Neural-network predictions for known or invented materials (not simulated directly).

In6Co5Cu (Cmmm) was studied in ML-DFT (r2SCAN) (remark: probably metallic, and in good metals electrons carry most of the heat), where its amorphous limit of the lattice thermal conductivity equals 0.828 W/mK.

Mg16CdGa16Sb7 (Fmm2) was studied in ML-DFT (r2SCAN) (remark: probably metallic, and in good metals electrons carry most of the heat), where its amorphous limit of the lattice thermal conductivity equals 0.574 W/mK.

TiAgGe (P-62m) was studied in ML-DFT (r2SCAN) (remark: probably metallic, and in good metals electrons carry most of the heat), where its amorphous limit of the lattice thermal conductivity equals 0.88 W/mK.

Ag2BAlSe4 (I-4) was studied in ML-r2SCAN+rVV10, where its amorphous limit of the lattice thermal conductivity equals 0.552 W/mK.